Surrogate-model predictions

* α-Al2O3 (R-3c), nearest-neighbor Re_Al–Si_Al pair: ML-estimated HSE06 (remark: shallow levels aren't counted) (0/−1) level relative to the valence band maximum 6.5 eV